- BL Re5P2Te4: ML-r²SCAN+rVV10 (remark: this method failed a lab check) separation energy per unit area 0.363 J/m²
- BL In2Si4O11: ML-r²SCAN+rVV10 (remark: this method failed a lab check) separation energy per unit area 0.312 J/m²
- BL MgCu3F2(OH)6: ML-r²SCAN+rVV10 (remark: this method failed a lab check) separation energy per unit area 0.842 J/m²
- BL InBrTe: ML-r²SCAN+rVV10 (remark: this method failed a lab check) separation energy per unit area 0.205 J/m²
- bilayer TaSe2Cl2: ML-r²SCAN+rVV10 (remark: this method failed a lab check) separation energy per unit area 0.234 J/m²
- bilayer BiPO4: ML-r²SCAN+rVV10 (remark: this method failed a lab check) separation energy per unit area 0.389 J/m²
- BL VSF3: ML-r²SCAN+rVV10 (remark: this method failed a lab check) separation energy per unit area 0.244 J/m²
- BL Al2Sn4O11: ML-r²SCAN+rVV10 (remark: this method failed a lab check) separation energy per unit area 0.384 J/m²
- BL Li2SeO3: ML-r²SCAN+rVV10 (remark: this method failed a lab check) separation energy per unit area 0.254 J/m²
- BL GeP2Se6: ML-r²SCAN+rVV10 (remark: this method failed a lab check) separation energy per unit area 0.270 J/m²
- bilayer InOI: ML-r²SCAN+rVV10 (remark: this method failed a lab check) separation energy per unit area 0.227 J/m²
- BL NbFeTe4: ML-r²SCAN+rVV10 (remark: this method failed a lab check) separation energy per unit area 0.365 J/m²
- bilayer TaIn2Te3: ML-r²SCAN+rVV10 (remark: this method failed a lab check) separation energy per unit area 0.348 J/m²
- BL TaOCl2: ML-r²SCAN+rVV10 (remark: this method failed a lab check) separation energy per unit area 0.227 J/m²
- BL MnSe2: ML-r²SCAN+rVV10 (remark: this method failed a lab check) separation energy per unit area 0.316 J/m²
- bilayer YPSe4: ML-r²SCAN+rVV10 (remark: this method failed a lab check) separation energy per unit area 0.238 J/m²